Machine-learning estimates, not calculations

We ran ML-predicted r2SCAN+rVV10 on cubic CaS(100) covered by tetragonal Th₂N₂Te(102) and found that its work of separation is 0.84 J/m².